* ZrNb2Te3O6F20 (P-4m2, no. 115): ML-r²SCAN+rVV10 electron effective mass for density of states calculations 4.2 m0
* KBe2AlF8 (R-3m, no. 166): ML-DFT-r2SCAN electron effective mass for density of states calculations 0.63 m0
* C12H18N4O6U (P-1, no. 2): ML-r²SCAN+rVV10 electron effective mass for density of states calculations 32 m0
* C11H8CdIN3S (P-1, no. 2): ML-r²SCAN+rVV10 electron effective mass for density of states calculations 6.1 m0
* Ca2TiSnSi2O10 (P-1, no. 2): ML-DFT-r2SCAN electron effective mass for density of states calculations 8.3 m0
* Rb2MgNp3O12 (R-3m, no. 166): ML-DFT-r2SCAN electron effective mass for density of states calculations 26.3 m0
* K3MoO8 (I-42m, no. 121): ML-DFT-r2SCAN electron effective mass for density of states calculations 8.7 m0
* NpOBr3 (P4_2/mnm, no. 136): ML-r²SCAN+rVV10 electron effective mass for density of states calculations 10.8 m0
* Cd2La2S5 (P-3m1, no. 164): ML-r²SCAN+rVV10 electron effective mass for density of states calculations 0.60 m0
* Sr4Cu2Sc2O9 (Fmmm, no. 69): ML-DFT-r2SCAN electron effective mass for density of states calculations 6.5 m0
* C11H12N4O (Pnma, no. 62): ML-r²SCAN+rVV10 electron effective mass for density of states calculations 6.4 m0
* FeV(As2O7)2 (Amm2, no. 38): ML-r²SCAN+U electron effective mass for density of states calculations 6.8 m0
* Ag3BrF2 (Pmmn, no. 59): ML-DFT-r2SCAN electron effective mass for density of states calculations 0.31 m0
* CaSiV2O8 (C2/m, no. 12): ML-DFT-r2SCAN electron effective mass for density of states calculations 5.7 m0
* RaCo2(PO4)2 (Cm, no. 8): ML-r²SCAN+U electron effective mass for density of states calculations 15.5 m0
* Ti9H19ClTe7 (P1, no. 1): ML-r²SCAN+rVV10 electron effective mass for density of states calculations 4.9 m0